According to ML-r2SCAN+rVV10, bcc Ta(100) deposited on CdSb-type ZnAs(100) (remark: this method failed a lab check) has a separation work of 3.2 J m⁻². At the ML-r2SCAN+rVV10 level, Fm-3m PbS(100) on P63mc CdSe(10-10) (remark: this method failed a lab check) shows a separation work of 0.5 J m⁻². At the ML-r2SCAN+rVV10 level, cubic MgAg(100) deposited on tetragonal PrOI(001) (remark: this method failed a lab check) shows a separation work of 0.3 J m⁻². At the ML-r2SCAN+rVV10 level, F-43m YPtSb(100) on I4/mcm Mo5Si3(101) (remark: this method failed a lab check) shows a separation work of 2.8 J m⁻². According to ML-r2SCAN+rVV10, tetragonal Ni3P(110) deposited on trigonal La2O3(0001) (remark: this method failed a lab check) has a separation work of 1.2 J m⁻². At the ML-r2SCAN+rVV10 level, orthorhombic BaMgF4(010) deposited on orthorhombic Rb2PtS2(011) (remark: this method failed a lab check) shows a separation work of 0.5 J m⁻². According to ML-r2SCAN+rVV10, cubic CoCr2O4(110) deposited on CsCl-type SmRh(100) (remark: this method failed a lab check) has a separation work of 3.2 J m⁻². At the ML-r2SCAN+rVV10 level, α2-Ti3Al(0001) deposited on delafossite PtCoO2(0001) (remark: this method failed a lab check) shows a separation work of 7.0 J m⁻².